monoclinic Hf8Ca7S23 (#7)
functional: ML-r2SCAN+rVV10
ΔH_f: -2.0 eV per atom

a-Al0.9Zn0.1O1.45/single-layer MoTe2 stack
functional: ML-r2SCAN with hybrid band edges
remark: a learned potential made the glass; this method failed a lab check
conduction band offset (insulator relative to the semiconductor): 1.3 eV

β-barium dihydroxide
functional: ML-r²SCAN
low-frequency dielectric constant: 12

Pm-3m RuAl(111) on P63mc CdS(0001)A, fit 3
functional: ML-r2SCAN+rVV10 with HSE06 band edges
remark: this method failed a lab check
n-type SBH: 0.3 eV

Cs3B6H12S4Br (P63mc)
functional: ML-r²SCAN
low-frequency dielectric constant: 5.5

monoclinic TiCrGe6W (#6), neutral vacant chromium site, Cr-rich regime
functional: ML-r²SCAN
E_f: 1.1 eV

Mo (Im-3m), dilute Co solute
functional: ML-r²SCAN
solution energy relative to the elemental solute: 0.9 eV

AuRh electrode on a-HfSiO4
functional: ML-r²SCAN
remark: a learned potential made the glass; this method failed a lab check
effective work function (EWF): 5.1 eV

Nb3Rh on Ga2AsP(001)
functional: ML-r2SCAN with HSE06 band edges
remark: this method failed a lab check
n-type SBH: 1.0 eV

Pnma Sb2Se3(100) on P21/m ZrS3(001)
functional: ML-r2SCAN+rVV10
remark: this method failed a lab check
work of interfacial separation: 0.2 J/m2

orthorhombic Ga4Dy3 (110) (#71)
functional: ML-r2SCAN+rVV10
WF: 3.8 eV

MoO3(100) on a PrBr3(11-20) substrate
functional: ML-r2SCAN+rVV10 with HSE06 band edges
remark: 4f levels left out
valence band lineup (film measured from the substrate): -1.7 eV